ML-HSE06 gives the (110) surface of NiAs2 (C2/c) (from the bulk band edges) an electron affinity of 4.5 eV.
ML-r2SCAN predicts that TlGeSbO$_6$(001) (P$\bar{1}$) (from the bulk band edges) has an electron affinity of 6.7 eV.